amorphous Ga26.9La15.2O47.5N10.4
functional: ML-HSE06
remark: a learned potential made the glass
predicted E_g (with band tails): 3.7 eV